Rough figures, taken from calculations and perturbed at random.

In this work, the E_m (3D) for diffusion of interstitial lithium in zinc blende gallium phosphide (F-43m, singly positive) at the approximate r2SCAN level is about 0.1 eV.
The approximate r2SCAN E_mig along [0 0 1] for diffusion of interstitial sodium in orthorhombic disilicon dinitride oxide (Cmc21, singly positive) is 1.1 eV.
As for diffusion of interstitial boron in zinc blende ZnTe (F-43m, singly positive), the E_m (3D) with approximate HSE06 comes out at about 0.8 eV.
For diffusion of interstitial argon in zircon-type hafnium silicate (I41/amd, net charge 0), the approximate r2SCAN E_mig along [0 0 1] is about 0.26 eV.
Using approximate r2SCAN, we find that the E_m (3D) for Va_Ir-mediated Zn_Ir diffusion in fcc iridium (Fm-3m) is 2.49 eV.
Result for Va_Zr-mediated Zn_Zr diffusion in rock salt zirconium nitride (Fm-3m) (remark: The lowest form has the vacancy as far from the guest as the definition allows, so they may repel, and be kept together only by the definition), approximate r2SCAN level, E_m (3D): about 3.7 eV.
Property: barrier to migration along the (0 0 1) plane; system: Ti migration by the interstitial mechanism in AlN (P63mc, wurtzite, charge +2, unpaired electrons: 2) (remark: r2SCAN's barrier changed by +0.32 eV from the smaller supercell to the larger, so it may not be converged in the cell's size; The lowest form's or the saddle's largest moves, in the smaller cell and then in HSE06, add up to over 0.8 Å, so HSE06's value is less sure); approximate r2SCAN value: about 2.50 eV.
For Va_W-mediated Mn_W diffusion in bcc tungsten (Im-3m), approximate r2SCAN gives the E_m (3D) as about 2.00 eV.
Evaluating the E_m (3D) for diffusion of interstitial palladium in zinc blende ZnS (F-43m, net charge 0) with approximate HSE06 gives 0.8 eV.
For diffusion of interstitial chlorine in orthorhombic disilicon dinitride oxide (Cmc21, singly negative), the E_mig along [0 0 1] at the approximate r2SCAN level of theory is 0.79 eV.
The approximate r2SCAN E_mig along [0 0 1] for diffusion of interstitial cobalt in orthorhombic disilicon dinitride oxide (Cmc21, singly positive, unpaired electrons: 2) is 0.3 eV.
Evaluating the barrier to migration along the (0 0 1) plane for diffusion of interstitial silicon in corundum alumina (R-3c, net charge 0) with approximate r2SCAN gives 2.4 eV.
